{"formula": "cubic La2MnO6Sn", "sg": "Fm-3m", "xc": "ML-r2SCAN+U", "bulk modulus under hydrostatic loading [GPa]": 156}
{"formula": "rhombohedral B2O6SnZn", "sg": "R3", "xc": "ML-r²SCAN", "bulk modulus under hydrostatic loading [GPa]": 160}
{"formula": "orthorhombic Ba4Sb2SiTe11", "sg": "Cmc2_1", "xc": "ML-r2SCAN+rVV10", "bulk modulus under hydrostatic loading [GPa]": 27}
{"formula": "orthorhombic AsNi3", "sg": "Pmmn", "xc": "ML-r²SCAN", "bulk modulus under hydrostatic loading [GPa]": 197}
{"formula": "tetragonal Al4Ru5Sn", "sg": "P4/mmm", "xc": "ML-r²SCAN", "bulk modulus under hydrostatic loading [GPa]": 218}
{"formula": "NbZrFe4Si4", "sg": "P4/mmm", "xc": "ML-r²SCAN", "bulk modulus under hydrostatic loading [GPa]": 174}
{"formula": "SrAl2Ti2O8", "sg": "P-3", "xc": "ML-r²SCAN", "bulk modulus under hydrostatic loading [GPa]": 87}
{"formula": "TaNb14Mo", "sg": "P4/mmm", "xc": "ML-r²SCAN", "bulk modulus under hydrostatic loading [GPa]": 180}
{"formula": "trigonal Cu4GaPd7", "sg": "P-3m1", "xc": "ML-r²SCAN", "bulk modulus under hydrostatic loading [GPa]": 176}
{"formula": "tetragonal CaGa2Ge2", "sg": "P4/nmm", "xc": "ML-r²SCAN", "bulk modulus under hydrostatic loading [GPa]": 62}
{"formula": "hexagonal Au3CuF2Zr3", "sg": "P-62m", "xc": "ML-r²SCAN", "bulk modulus under hydrostatic loading [GPa]": 141}
{"formula": "cubic Cd2PtRh", "sg": "I23", "xc": "ML-r²SCAN", "bulk modulus under hydrostatic loading [GPa]": 150}
{"formula": "hexagonal Cu2Ga2PdZr", "sg": "P-6m2", "xc": "ML-r²SCAN", "bulk modulus under hydrostatic loading [GPa]": 139}
{"formula": "Sc3NbNi4", "sg": "P4/mmm", "xc": "ML-r²SCAN", "bulk modulus under hydrostatic loading [GPa]": 128}
{"formula": "monoclinic As3CuMnOsS7", "sg": "C2", "xc": "ML-r2SCAN+rVV10", "bulk modulus under hydrostatic loading [GPa]": 47}
{"formula": "orthorhombic BaFeNi2O12P3", "sg": "Imma", "xc": "ML-r2SCAN+U", "bulk modulus under hydrostatic loading [GPa]": 110}
{"formula": "triclinic Mn5O24SnV6", "sg": "P1", "xc": "ML-r2SCAN+U", "bulk modulus under hydrostatic loading [GPa]": 105}
{"formula": "tetragonal IrSn3U", "sg": "I4mm", "xc": "ML-r²SCAN", "bulk modulus under hydrostatic loading [GPa]": 91}
{"formula": "Cu6Bi4S9", "sg": "P1", "xc": "ML-r²SCAN", "bulk modulus under hydrostatic loading [GPa]": 50}
{"formula": "Sn6Ge3As2O", "sg": "I-42d", "xc": "ML-r2SCAN+rVV10", "bulk modulus under hydrostatic loading [GPa]": 51}
{"formula": "Ca2MgFe7O16", "sg": "P21", "xc": "ML-r2SCAN+U", "bulk modulus under hydrostatic loading [GPa]": 131}
{"formula": "tetragonal Cu2PtSi2", "sg": "I4/mmm", "xc": "ML-r²SCAN", "bulk modulus under hydrostatic loading [GPa]": 161}
{"formula": "orthorhombic Al7Sc8V", "sg": "Cmmm", "xc": "ML-r²SCAN", "bulk modulus under hydrostatic loading [GPa]": 83}
{"formula": "rhombohedral Al7Ca3Fe2", "sg": "R-3m", "xc": "ML-r²SCAN", "bulk modulus under hydrostatic loading [GPa]": 70}
{"formula": "tetragonal Ba2In8Ni", "sg": "P4/mmm", "xc": "ML-r²SCAN", "bulk modulus under hydrostatic loading [GPa]": 41}
{"formula": "monoclinic CeGa2Ge3", "sg": "Cm", "xc": "ML-r²SCAN", "bulk modulus under hydrostatic loading [GPa]": 66}
{"formula": "SrTaMnCo2O7", "sg": "C2/c", "xc": "ML-r2SCAN+U", "bulk modulus under hydrostatic loading [GPa]": 130}
{"formula": "BaMo(PO4)2", "sg": "P-3", "xc": "ML-r2SCAN+U", "bulk modulus under hydrostatic loading [GPa]": 49}
{"formula": "hexagonal LiRb2S12Sb3Sr3", "sg": "P6_3/mmc", "xc": "ML-r²SCAN", "bulk modulus under hydrostatic loading [GPa]": 26}
{"formula": "hexagonal CoMn4N2Zn", "sg": "P-6m2", "xc": "ML-r²SCAN", "bulk modulus under hydrostatic loading [GPa]": 132}
{"formula": "C6H6CaCl2Mo2O", "sg": "R3c", "xc": "ML-r2SCAN+rVV10", "bulk modulus under hydrostatic loading [GPa]": 25}
{"formula": "orthorhombic Ag2CuSr", "sg": "Cmcm", "xc": "ML-r²SCAN", "bulk modulus under hydrostatic loading [GPa]": 50}